Estimated by a model fitted to DFT

crystal & method & interface separation energy [J/m²] \\
\hline
BiOCl(001) (P4/nmm)/K3OI(100) (Pm-3m) interface & ML-predicted r2SCAN+rVV10 & 0.51 \\